A fitted model's guesses for known or invented materials:

Calculations on the (Fe_Sn + Sn_Fe) defect complex in orthorhombic FeSn (Pnma) (charge: 0) with ML-r²SCAN yield an energy required to interchange two atoms on nearby lattice sites of 2.1 eV.

Calculations on the (Y_Nb + Nb_Y) defect complex in monoclinic Nb3O9Y (C2) (charge: 0) with ML-r²SCAN yield an energy required to interchange two atoms on nearby lattice sites of 1.7 eV.

Calculations on the (Cu_Y + Y_Cu) defect complex in orthorhombic Cu2O5Y2 (Pna21) (charge: 0) with ML-r²SCAN yield an energy required to interchange two atoms on nearby lattice sites of 2.1 eV.

Calculations on the (Sn_Cd + Cd_Sn) defect complex in tetragonal Cd2O4Sn (P4122) (charge: 0) with ML-r²SCAN yield an energy required to interchange two atoms on nearby lattice sites of 0.6 eV.